Machine-learning estimates, not calculations

Formula	Functional	Remark	Work of separation [J/m²]
Ba3In2O6(001) with a CuInTe2(001) overlayer	estimated r²SCAN+rVV10	-	0.67
anti-rutile-type Ti2N(101) covered by Cu(001)	estimated r²SCAN+rVV10	this method has passed no lab check, and failed one on pairs that react	2.82